Estimates from a network trained on simulations for possibly hypothetical materials (not first-principles results):

## ordered Sr₀.₂₅Ca₀.₇₅Pd₂(101̄1) surface (R3m, #160)
ML-r²SCAN results
vacuum work function: 2.87 eV

## KSrLiPbO₄ (I4̄2m, #121)
ML-r²SCAN results
me*: 0.50 m_0

## cubic HfW₂O₈, interstitial H, growth conditions most conducive to defect formation
ML-r²SCAN with HSE06 band edges results
remark: further charges may be stable
formation energy for EF in the middle of the band gap: 0.00 eV

## InAs/HgMgSe (12.5% Hg) heterostructure, (001) orientation, at the in-plane lattice constant of GaSb
ML-HSE06 + SOC results
remark: this method failed a lab check
hole barrier from InAs into Hg₀.₁₂₅Mg₀.₈₇₅Se: 1.28 eV

## BaBiSbO₆ (P3̄1c, #163), Si substitutional on O
ML-DD-RSH-CAM results
remark: further charges may be stable
transition level ε(−/0) measured from the VBM: 4.07 eV

## SrPdZnSb₂ (P4/nmm, #129)
ML-r²SCAN results
bulk modulus B0: 65 GPa

## Sr₈Zr₇Tl₂Pb₂S₅O₂₀ (P1̄, #2)
ML-r²SCANh results
ε_inf: 4.89

## Be3ScN3 (R3)
ML-r²SCAN results
ε(0): 17.4

## Ni(001) on WO3(010) (monoclinic tungsten trioxide structure)
ML-r²SCAN+rVV10 with HSE06 band edges results
φBn: -0.02 eV

## Ti5Si4 (Pnma)
ML-GGA-PBEsol results
electrical resistivity at 300 K: 79 uOhm cm

## MnPdTe₂ (R3m, #160)
ML-r²SCAN+rVV10 results
formation energy from the elements: -0.37 eV per atom

## non-crystalline Ge–As–Se (42 at.% Ge, 15 at.% As and 43 at.% Se)
ML-r²SCAN results
remark: a learned potential made the glass
static k value: 17.3

## BL SbAsO₄
ML-r²SCAN+rVV10 results
remark: this method failed a lab check
work of separation W_sep: 0.436 J/m2

## AlGaSb (25% Al)/AlAsSb (62.5% Sb) heterostructure, (001) orientation, at the in-plane lattice constant of In₀.₆₂₅Al₀.₃₇₅As
ML-HSE06 + SOC results
remark: this method failed a lab check
hole barrier from Al₀.₂₅Ga₀.₇₅Sb into AlAs₀.₃₇₅Sb₀.₆₂₅: 0.67 eV

## SrZn₁₅S₁₆ (Pc, #7)
ML-r²SCAN results
predicted energy band gap: 2.60 eV

## Rb2GeBr4 (P21/m), (100) surface
ML-r²SCAN+rVV10 results
VBM depth below vacuum: 5.75 eV